compound & symmetry & method & cohesive energy per atom [eV atom⁻¹] \\
\hline
Sr$_{2}$Co$_{2}$V & Immm, orthorhombic & ML-r²SCAN & 3.29 \\